ordered Cd₀.₅Zn₀.₅AlSbTe in R3m was studied in ML-HSE06, where its estimated band gap equals 1.81 eV. Within ML-HSE06, Cs2KIn2CoHg3O9 in P-1 is found to have an estimated band gap of 2.82 eV. Within ML-HSE06, ZnAlF5 in C2/c is found to have an estimated band gap of 7.92 eV. Within ML-HSE06, Lu₁₅IrSb₈P₈ in C2 is found to have an estimated band gap of 0.00 eV. FeSb₃O₉ in Cc was studied in ML-HSE06, where its estimated band gap equals 3.07 eV. Within ML-HSE06+D3, GaLuTeS₂ in P3̄m1 is found to have an estimated band gap of 1.95 eV. In₁₀MgSe₁₀Te₆ in P2/m was studied in ML-HSE06, where its estimated band gap equals 0.57 eV. Within ML-HSE06, TaAgF₆ in C2/m is found to have an estimated band gap of 5.33 eV. Pd₂Ag₃Tl₂Y₃O₁₃ in P1̄ was studied in ML-DD-r2SCANH with spin-orbit coupling, where its estimated band gap equals 1.83 eV. Within ML-HSE06, GaYBaS₄ in P2₁/m is found to have an estimated band gap of 2.57 eV. Within ML-HSE06, Ti₂SrO₅ in C2/m is found to have an estimated band gap of 3.55 eV. Ti₉H₉ClO in P2₁/c was studied in ML-HSE06, where its estimated band gap equals 0.00 eV. Within ML-HSE06, Pb2Y2O7 in P21 is found to have an estimated band gap of 2.26 eV. Within ML-HSE06, Mg3Cr2Sb2TeSe6 in Pna21 is found to have an estimated band gap of 0.89 eV. ordered Al₁.₅In₀.₅TlF₉ in Pn3̄ was studied in ML-DD-r2SCANH with spin-orbit coupling, where its estimated band gap equals 8.31 eV. Within ML-HSE06+D3, Sn₃ZnBe₃S₉ in I4̄2m is found to have an estimated band gap of 1.08 eV. C₁₀H₈FeCl₄S₂ in P1̄ was studied in ML-HSE06, where its estimated band gap equals 3.30 eV. MgCuLiF₆ in P4₂nm was studied in ML-HSE06, where its estimated band gap equals 3.90 eV. BaCaSiIrO8 in Aea2 was studied in ML-DD-r2SCANH with spin-orbit coupling, where its estimated band gap equals 2.11 eV. Within ML-HSE06, apatite-type Sr₅P₃O₁₂Br is found to have an estimated band gap of 6.66 eV. NiCoAuSi₂ in P1̄ was studied in ML-HSE06, where its estimated band gap equals 0.00 eV. Within ML-HSE06, Tl4AgV3O14 in R-3m is found to have an estimated band gap of 1.58 eV. Within ML-HSE06, V₂BiTbO₈ in I4̄m2 (remark: 4f levels left out) is found to have an estimated band gap of 4.05 eV. Within ML-HSE06, TeS₃O₉ in Cc is found to have an estimated band gap of 4.32 eV. Within ML-HSE06, NiNd₂Ge₂O₈ in Cm (remark: 4f levels left out) is found to have an estimated band gap of 4.44 eV. Al₄Sc₁₀P₂C₃ in Cmcm was studied in ML-HSE06, where its estimated band gap equals 0.00 eV. Within ML-HSE06+D3, As₂SeS₂ in R3̄m is found to have an estimated band gap of 1.04 eV. Within ML-GW (G₀W₀@HSE06), FeCuYSrS₅ in R3 is found to have an estimated band gap of 1.44 eV. Pa₂BaN₂O₃ in R3m was studied in ML-HSE06, where its estimated band gap equals 3.33 eV. C₉H₁₀N₂As₂ in C2/m was studied in ML-HSE06, where its estimated band gap equals 3.34 eV. Within ML-HSE06, Ac₉H₁₀CeNO₁₂ in P1̄ is found to have an estimated band gap of 3.09 eV. C4H6CoO6 in P21/c was studied in ML-HSE06, where its estimated band gap equals 4.55 eV.